{"compound": "C", "space_group": "R-3m", "system": "Nb at infinite dilution", "method": "ML-r²SCAN+rVV10", "heat of solution from its element [eV]": 4.54}
{"compound": "CaMgSc4O8", "space_group": "R3m", "method": "ML-r²SCAN, without spin-orbit coupling, over all directions", "mean electron effective mass [m_e]": 1.13}
{"compound": "BaCa7Zr12O32", "space_group": "Cm", "method": "ML-DFT-r2SCAN", "shear modulus [GPa]": 47.7}
{"compound": "Ta2Nb2GeSe", "space_group": "P4/nmm", "method": "ML-DFT-r2SCAN", "estimated band gap [eV]": 0.00}
{"compound": "Zr13Sc5Ag2Bi8", "space_group": "Pnma", "method": "ML-DFT-r2SCAN", "formation energy [eV/atom]": -0.44}
{"compound": "ZrIr3 on diamond(111)", "method": "ML-DFT-r2SCAN", "interface energy [J/m²]": 3.54}
{"compound": "a-Sn–Nb–Si–In–O (15.3 at.% Sn, 7.8 at.% Nb, 6.8 at.% Si, 2.6 at.% In and 67.5 at.% O)", "method": "ML-r²SCAN+rVV10", "remark": "a learned potential made the glass", "formation energy [eV/atom]": -2.25}
{"compound": "SrTiF6", "space_group": "Fm-3m", "method": "ML-DFT-r2SCAN", "hole mass [m_e]": 9.1}
{"compound": "SrBe2P2", "space_group": "P-3m1", "system": "Be_i center", "method": "ML-r²SCAN+rVV10 with HSE06 band edges", "remark": "further charges may be stable", "transition level above valence band (+1/0) [eV]": 1.15}
{"compound": "Ba4PdO6", "space_group": "R-3c", "system": "barium diffusing interstitially, ion charge: 1, path: the easiest", "method": "ML-r²SCAN on a learned potential's paths", "migration barrier [eV]": 0.45}
{"compound": "Ag(SO2)(AsI6)", "space_group": "P21/c", "method": "ML-DFT-r2SCAN", "electronic permittivity by r2SCAN": 5.38}
{"compound": "MgZnO (Mg content 12.5%)/InGaN (In content 12.5%) interface, strained to Mg0.3125Zn0.6875O (10−10)", "method": "ML-HSE06+SOC", "remark": "this method failed a lab check", "hole barrier from the first layer into the second [eV]": -0.18}
{"compound": "Sc4RhPdGa2", "space_group": "R-3m", "method": "ML-DFT-r2SCAN", "phonon-limited resistivity at 300 K [μΩ cm]": 33.0}
{"compound": "tetragonal MnGa(001) on a monoclinic Al2O3(100) substrate", "method": "ML-r²SCAN+rVV10", "remark": "this method failed a lab check", "work of separation [J/m²]": 0.84}
{"compound": "LiTa3ZnCd3O12 (100) surface", "space_group": "P21/c", "method": "ML-r²SCAN+D4", "ionization energy [eV]": 6.48}
{"compound": "Ga(010)/CaZrO3(001) (orthorhombic perovskite structure)", "method": "ML-r²SCAN+rVV10 with HSE06 band edges", "electron barrier [eV]": 1.61}